Estimated by a model fitted to DFT

At the estimated HSE level, N_i migration in HfO2 [P21/c] (monoclinic, q = -3) shows a migration barrier of 2.28 eV.